Approximate values from a learned model (not first-principles results).

[ML-HSE06] CaBaF5 in P-1: estimated E_gap = 2.84 eV
[ML-HSE06] MgZnHg8Se10 in P-3, trigonal: estimated E_gap = 0.29 eV
[ML-HSE06] NaTlRe2O8 in P-3m1, trigonal: estimated E_gap = 5.09 eV
[ML-HSE06] InGaCuH2F6 in P-6m2, hexagonal: estimated E_gap = 3.69 eV
[ML-HSE06] LiY(CO3)2 in C2/c, monoclinic: estimated E_gap = 6.73 eV
[ML-HSE06] Zr5Ru2C3O20 in P1, triclinic: estimated E_gap = 1.90 eV
[ML-HSE06] MgBeGe2N4 in Pmc21, orthorhombic: estimated E_gap = 4.06 eV
[ML-HSE06] Se13Rb10Br2FRhO in P-1: estimated E_gap = 1.93 eV
[ML-HSE06] Rb3AsC6F8 in R3m, rhombohedral: estimated E_gap = 4.64 eV
[ML-DD-r²SCANH with spin-orbit coupling] NbSnF in P21/c, monoclinic: estimated E_gap = 0.42 eV
[ML-GW (G0W0 from r²SCAN)] Zr4ScTa2InO16 in P3m1, trigonal: estimated E_gap = 5.24 eV
[ML-HSEsol] Zn3BeSi2O8 in R3, rhombohedral: estimated E_gap = 5.32 eV
[ML-HSEsol] In4AsS8 in Cm: estimated E_gap = 0.62 eV
[ML-HSE06] Mg(FeO)2(PO4)2 in P21/c, monoclinic: estimated E_gap = 1.62 eV
[ML-HSE06] CeAg3Fe4O12 in Im-3, cubic: estimated E_gap = 0.11 eV
[ML-HSE06] Mo2CoAs3 in Pnma, orthorhombic: estimated E_gap = 0.00 eV